Approximate values from a learned model for real and hypothetical materials.

At the ML-r2SCAN level, the (10$\bar{1}$7) facet of NbRu$_3$O$_6$ (space group R$\bar{3}$, rhombohedral) shows a work function of 4.75 eV.

According to ML-r2SCAN+rVV10, the (0001) surface of La2WTe6O18 (space group P3c1) has an ionization potential of 6.07 eV.

At the ML-RPBE level, the (310) facet of TlAs (space group F$\bar{4}$3m, cubic) shows a ΔE_Cl (RPBE) of -0.23 eV.

According to ML-r2SCAN, the (10-2) surface of ThZr5Ni2 (space group P21/m) has a work function of 3.46 eV.

At the ML-r2SCAN level, the (212) facet of Pt$_2$PdCu (space group P4/mmm, tetragonal) shows a work function of 5.14 eV.

According to ML-r2SCAN+rVV10 with HSE06 band edges, the SiGe(110) (F$\bar{4}$3m)/AlGaAs$_2$(112) (P$\bar{4}$m2) [zincblende (110)] heterojunction has a valence-band offset (SiGe minus AlGaAs$_2$) of 0.65 eV.

At the ML-r2SCAN level, Ag$_2$Mn$_{28}$Te$_{21}$Se$_8$ (space group I4/mcm, tetragonal) shows an effective mass of electrons of 1.38 m_e.

At the ML-r2SCAN level, Ba2Sr3Ca5 (space group C2/c) shows an intrinsic resistivity at 300 K of 62 uOhm cm.

At the ML-r2SCAN level, the (02$\bar{2}$1) facet of Sn$_2$Ti$_5$C$_3$ (space group R$\bar{3}$m, rhombohedral) shows a work function of 3.78 eV.

At the ML-r2SCAN+D3 level, amorphous As23Si11Ga4Te22S40 (remark: a learned potential made the glass) shows a predicted gap without tail states of 1.54 eV.

According to ML-r2SCAN+rVV10 with HSE06 band edges, a film of MoP(0001) (P$\bar{6}$m2) on HfSe$_2$(0001) (P$\bar{3}$m1), lattice match 2 (remark: this method failed a lab check) has an n-type SBH of 0.13 eV.

According to ML-r2SCAN+U, SrCaAlVO5 (space group Cm) (at 300 K) has a lattice thermal conductivity without isotope scattering of 4.1 W/(m K).

At the ML-r2SCAN+rVV10 with HSE06 band edges level, a film of Ta$_2$Se$_3$(10$\bar{1}$) (P2$_1$/m) on PtS(101) (P4$_2$/mmc) (remark: this method failed a lab check) shows an n-type SBH of 0.84 eV.

At the ML model of a learned potential level, amorphous Sb39Se61 shows a density of 5.19 g cm⁻³.

At the ML-r2SCAN with HSE06 band edges level, a sulfur-site vacancy in ordered CdSe$_{1.5}$S$_{0.5}$ (space group P2$_1$, monoclinic) (remark: further charges may be stable) shows a (+/0) thermodynamic transition level above the valence band edge of 0.25 eV.

According to ML-r2SCAN, a-Se$_{0.39}$S$_{0.34}$As$_{0.16}$Ga$_{0.11}$ (remark: a learned potential made the glass) has a zero-frequency dielectric constant of 10.0.

At the ML-r2SCAN+U level, FeAs$_2$O$_6$ (space group P$\bar{3}$1m, trigonal) (remark: without LO-TO splitting) shows a highest Γ-point phonon frequency of 735 1/cm.

At the ML-r2SCAN level, Nb$_2$Ta$_7$NaC$_9$ (space group P1, triclinic) shows a bulk modulus K of 262 GPa.

According to ML-r2SCAN, the Ge–Mg exchange defect in MgGeO$_3$ (space group Pnma, orthorhombic) (charge: 0) has an energy cost of swapping two nearby atoms of 2.18 eV.

According to ML-r2SCAN, the (110) facet of SnIn$_4$Lu$_3$P$_3$S$_8$ (space group Pmmm, orthorhombic) has a specific surface energy of 0.47 J m-2.

At the ML-r2SCAN with HSE06 band edges level, a lithium-on-calcium substitution in Ca$_2$SiO$_4$ (space group I4/mmm, tetragonal) (under the most favorable growth conditions for the defect) (remark: further charges may be stable) shows an energy of defect formation with the Fermi level at the gap centre of -0.08 eV.

At the ML-r2SCAN+rVV10 level, a-Si$_{0.65}$P$_{0.27}$Y$_{0.08}$O$_{2.1}$ (remark: a learned potential made the glass) shows a Young's modulus E of 61 GPa.

At the ML-r2SCAN with HSE06 band edges level, Fe3Sn on AlN(0001) (remark: this method failed a lab check) shows an n-type SBH of 2.47 eV.

At the ML-r2SCAN+U level, Cr$_{13}$GdO$_7$F$_{23}$ (space group Cc, monoclinic) shows an effective mass of electrons of 14.4 m_e.